Estimates, from a fitted model

# ML-estimated volume per atom [Å³/atom]; ML-estimated melting point [kelvins]
Cs2VAgSe4 (Fddd): 34, 1001
RbMnP0.01As0.99: 27, 1196
Yb3Ag0.25Ru0.75: 29, 952
Sr1.95Ca0.05NiWO6 (No. 87): 12.2, 2203
Na4Mn3V4O15: 12.6, 1211
Pr5ScZnO10: 14.7, 2037
Cs2C8BrF3: 18.9, 710
CsGeO3: 19.7, 1044